Properties predicted by machine learning for materials that may not exist

Compound; Symmetry; System; Method; Remark; Result
Pt1 Rh1 Ta1 Zn1; No. 119; -; ML-r2SCAN; -; plasma energy 2.49 eV
Fe3Sb13; P-6m2; -; ML-r2SCAN; -; ΔEf 0.12 eV/atom
technetium dioxide (TcO₂); No. 12; -; ML-r2SCAN; -; elastic shear modulus 87 GPa
Co3 Pt3 Rh2; No. 123; (104) face; ML-r2SCAN; -; electron work function 5.12 eV
Cs2NaYF6; Fm-3m; temperature: 300; ML-r2SCAN; -; average lattice thermal conductivity κL at room temperature without isotope scattering (Boltzmann transport equation, r2SCAN) 1.21 W/m-K
cubic Si(111)/tetragonal AgInS₂(110) interface; -; -; ML-r2SCAN+rVV10 with HSE06 band edges; -; VBO (film − the substrate) 0.87 eV
Al2Si11SnIr2; P-4c2; -; ML-r2SCAN; -; average lattice thermal conductivity κL at room temperature without isotope scattering (Boltzmann transport equation, r2SCAN) 15.3 W/m-K
As8 Co1 Mn6 Ru1; No. 160; As_Co–Co_As double antisite, charge: 0; ML-r2SCAN+rVV10; -; defect formation energy E_form of a closely spaced antisite pair 2.14 eV
F6 Ga2 Mg1; No. 15; -; ML-r2SCAN; -; static relative permittivity 6.28
Sb₃Pb gate on HfSiO₄; -; -; ML-r2SCAN; a learned potential made the glass; work of adhesion Wad for rigid separation 0.20 J m-2
BaSi₆ in contact with InAlAs₂(001); -; -; ML-r2SCAN with HSE06 band edges; this method failed a lab check; Schottky barrier Φn 0.39 eV
MgS0.875Te0.125/Zn0.5625Cd0.1875Mg0.25Se on GaAs(001); -; -; ML-HSE06 + spin-orbit coupling; this method failed a lab check; CBO (second layer − the first layer) -0.63 eV
Mo4 Re1 Ta3; No. 123; -; ML-r2SCAN; -; ΔEf -0.22 eV/atom
HgZn4Br8; R-3m; -; ML-HSE06; -; estimated band gap 3.37 eV
samarium mononitride (SmN); No. 225; -; ML-r2SCAN; -; B0 159 GPa
Cu3 Na3 S8 V2; No. 5; -; ML-HSE06; -; estimated band gap 2.04 eV
Pt1 Se2 Ti2; No. 166; -; ML-r2SCAN; -; ΔEf -1.02 eV/atom
melt-quenched amorphous Si₀.₅₈H₀.₄₂ (2.191 g/cc); -; -; ML-r2SCAN+rVV10; a learned potential made the glass; formation energy 0.23 eV/atom
Ca1 O6 Os2; No. 136; (101) face; ML-r2SCAN; -; valence band maximum below the vacuum level 4.92 eV
melt-quenched amorphous Al₀.₈₇Sc₀.₁₃OxNy (N/(N+O) = 0.05); -; -; ML-r2SCAN; a learned potential made the glass; DC dielectric constant 9.9
melt-quenched amorphous Ta₀.₆₈Hf₀.₂₈Ge₀.₀₄O₂.₃₄; -; -; ML-r2SCAN; a learned potential made the glass; DC dielectric constant 17.6
CsIn6SbAs4Te2; P-1; (01-1) surface; ML-r2SCAN; -; valence band maximum below the vacuum level 4.45 eV
W3MoSe8; P-6m2; -; ML-r2SCAN+rVV10; -; average linear thermal expansion coefficient at room temperature 7.6 ppm/K
CoAu2; P63/mmc; (10-12) surface; ML-LDA; -; surface formation energy 1.37 J m-2